Crystal  Theory  Remark  Estimated Tauc gap [eV]
non-crystalline SiHfOx (Si:Hf = 74:26)  ML-r2SCAN with HSE06's shift  a learned potential made the glass; this method failed a lab check  6.33
non-crystalline PBiOx (P:Bi = 97:3)  ML-r2SCAN with HSE06's shift  a learned potential made the glass; this method failed a lab check  6.45
non-crystalline Zn0.48Hf0.46Pb0.06Ox  ML-r2SCAN with HSE06's shift  a learned potential made the glass; this method failed a lab check  4.02
non-crystalline BiAlOx (Bi:Al = 67:33)  ML-r2SCAN with HSE06's shift  a learned potential made the glass; this method failed a lab check  3.32
amorphous Si84Cu14P2 oxide  ML-r2SCAN with HSE06's shift  a learned potential made the glass; this method failed a lab check  5.17
amorphous Si18Te18Ge21S43  ML-r2SCAN with HSE06's shift  a learned potential made the glass; this method failed a lab check  1.23
non-crystalline SiTaOx (Si:Ta = 76:24)  ML-r2SCAN with HSE06's shift  a learned potential made the glass; this method failed a lab check  5.46
non-crystalline TaGeBiOx (Ta:Ge:Bi = 80:13:7)  ML-r2SCAN with HSE06's shift  a learned potential made the glass; this method failed a lab check  4.65